Machine-learning estimates for real and hypothetical materials (not simulated directly)

[ML-DD-RSH-CAM] LaV2ReO10 (space group I4/m), vanadium vacancy (remark: further charges may be stable): acceptor ionization energy (0/−) = 3.5 eV
[ML-DD-RSH-CAM] wurtz-stannite Cu2MgSiS4, chlorine-on-sulfur substitution (remark: further charges may be stable): acceptor ionization energy (0/−) = 2.8 eV
[ML-r²SCAN with HSE06 band edges] 4M-YSeF, copper-on-yttrium substitution (remark: further charges may be stable): acceptor ionization energy (0/−) = 0.8 eV
[ML-DD-RSH-CAM] BaMg3TiN4 (space group Cm), oxygen-on-nitrogen substitution (remark: further charges may be stable): acceptor ionization energy (0/−) = 3.6 eV
[ML-HSE06] Sr3P4 (space group Fdd2), carbon-on-phosphorus substitution (remark: further charges may be stable): acceptor ionization energy (0/−) = 1.2 eV
[ML-r²SCAN with HSE06 band edges] La2Si2O7 (space group P-1), nitrogen-on-oxygen substitution (remark: further charges may be stable): acceptor ionization energy (0/−) = 2.2 eV
[ML-HSE06] BaGd2Te4 (space group Pnma), Ba vacancy (remark: further charges may be stable): acceptor ionization energy (0/−) = 0.1 eV
[ML-HSE06] Ag2In2TeSe3 (space group C2), tin-on-indium substitution (remark: further charges may be stable): acceptor ionization energy (0/−) = 1.1 eV
[ML-r²SCAN+rVV10 with HSE06 band edges] K2GeSe3 (space group P-1), antimony-on-germanium substitution (remark: further charges may be stable): acceptor ionization energy (0/−) = 1.5 eV
[ML-HSE06] Ga2Al2As2O9 (space group Pbam), carbon-on-arsenic substitution (remark: further charges may be stable): acceptor ionization energy (0/−) = 2.2 eV
[ML-r²SCAN with HSE06 band edges] CdGeP2 (space group I-42d), antimony-on-germanium substitution (remark: further charges may be stable): acceptor ionization energy (0/−) = 1.6 eV
[ML-HSE06] TeO2 (space group P41212), antimony-on-tellurium substitution (remark: further charges may be stable): acceptor ionization energy (0/−) = 1.1 eV
[ML-HSE06] La2Cr2O9 (space group P-1), niobium-on-chromium substitution (remark: further charges may be stable): acceptor ionization energy (0/−) = 1.3 eV
[ML-HSE06] Sr2IrTaO6 (space group Fm-3m), Co on Sr's site (remark: further charges may be stable): acceptor ionization energy (0/−) = 2.2 eV
[ML-r²SCAN with HSE06 band edges] Y2Mo3O12 (space group Pba2), cobalt-on-molybdenum substitution (remark: further charges may be stable): acceptor ionization energy (0/−) = 2.0 eV
[ML-r²SCAN with HSE06 band edges] Fr2CoF6 (space group Fm-3m), lithium-on-cobalt substitution (remark: further charges may be stable): acceptor ionization energy (0/−) = 2.5 eV
[ML-DD-RSH-CAM] Sc3NSe3 (space group P21/m), nitrogen interstitial (remark: further charges may be stable): acceptor ionization energy (0/−) = 0.8 eV
[ML-HSE06] AgBiMo2O8 (space group I-4m2), nitrogen-on-oxygen substitution (remark: further charges may be stable): acceptor ionization energy (0/−) = 0.9 eV
[ML-r²SCAN with HSE06 band edges] Sr3Al3Pt2SbO14 (space group P321), thulium-on-platinum substitution (remark: further charges may be stable; 4f levels left out): acceptor ionization energy (0/−) = 1.1 eV
[ML-r²SCAN+rVV10 with HSE06 band edges] ordered MgTe0.5Se0.5 (space group P3m1), nitrogen-on-selenium substitution (remark: further charges may be stable): acceptor ionization energy (0/−) = 0.4 eV
[ML-HSE06] AgCuGa2Se4 (space group I-4), Ga vacancy (remark: further charges may be stable): acceptor ionization energy (0/−) = 0.3 eV
[ML-HSE06] Dy6Sc3CuS14 (space group Pnma), magnesium-on-copper substitution (remark: further charges may be stable; 4f levels left out): acceptor ionization energy (0/−) = 2.2 eV
[ML-r²SCAN+rVV10 with HSE06 band edges] Sr3AlSb3 (space group Cmce), scandium-on-aluminum substitution (remark: further charges may be stable): acceptor ionization energy (0/−) = 1.3 eV
[ML-DD-RSH-CAM] BaSr(CS3)2 (space group P21/m), sulfur vacancy (remark: further charges may be stable): acceptor ionization energy (0/−) = 3.6 eV